Task: estimate the ML-r2SCAN result for Nb₁₀Cu₄Pd₆Pb₅O₄₅ (Cmc2₁).
Answer: vibrational free energy (50 K) 63.9 meV/atom

Task: estimate the ML-r2SCAN result for Mn₂FePt₃ (R3).
Answer: vibrational free energy (50 K) 27.1 meV/atom

Task: estimate the ML-r2SCAN+rVV10 result for Cs2TaAgSeS3 (P1).
Answer: vibrational free energy (50 K) 25.2 meV/atom

Q: What does ML-r2SCAN+rVV10 give for InCu2Se6 (R3)?
A: The vibrational free energy (50 K) is 23.6 meV/atom.

Task: estimate the ML-r2SCAN+rVV10 result for YAg₃ (P1̄).
Answer: vibrational free energy (50 K) 18.4 meV/atom

Task: estimate the ML-r2SCAN+rVV10 result for KLaS₂ (R3̄m).
Answer: vibrational free energy (50 K) 28.8 meV/atom

Q: What does ML-r2SCAN give for Cs2KMn(CN)6 (P21/c)?
A: The vibrational free energy (50 K) is 87.0 meV/atom.

Q: What does ML-r2SCAN give for KAg₂RhF₆ (R3̄)?
A: The vibrational free energy (50 K) is 40.5 meV/atom.

Task: estimate the ML-r2SCAN result for Fe3Rh (I-4).
Answer: vibrational free energy (50 K) 35.9 meV/atom

Q: What does ML-r2SCAN give for LaAl5 (P6/mmm)?
A: The vibrational free energy (50 K) is 37.7 meV/atom.

Task: estimate the ML-r2SCAN+rVV10 result for RbKCd₂P₂ (P3̄m1).
Answer: vibrational free energy (50 K) 24.4 meV/atom

Task: estimate the ML-r2SCAN+U result for TlNi2IrO6 (R3).
Answer: vibrational free energy (50 K) 61.7 meV/atom